| compound | functional | areal energy density of the interface [J/m²] |
|---|---|---|
| ScSe on c-BN(001) | ML-DFT (r2SCAN) | 2.64 |
| NiGe on F-terminated diamond(110) | ML-DFT (r2SCAN) | -3.35 |
| HfC on 4H-SiC(0001) | ML-DFT (r2SCAN) | 1.77 |
| c-BN(001) contacted by Ti2Pd3 | ML-DFT (r2SCAN) | 2.93 |
| 4H-SiC(0001) contacted by Ru | ML-DFT (r2SCAN) | 1.29 |
| diamond(111) contacted by ScAs | ML-DFT (r2SCAN) | 3.36 |
| ScAg on ZnS(110) | ML-DFT (r2SCAN) | -1.56 |
| GaP(001) contacted by Ti2N | ML-DFT (r2SCAN) | 0.75 |
| NbH2 on Ga2AsSb(001) | ML-DFT (r2SCAN) | 1.02 |
| NbNi3 on GaN(0001) | ML-DFT (r2SCAN) | 1.92 |
| ZrSi on AlGaN2(0001) | ML-DFT (r2SCAN) | 0.87 |
| AlN(10-10) contacted by Hf5Ge3 | ML-DFT (r2SCAN) | 2.00 |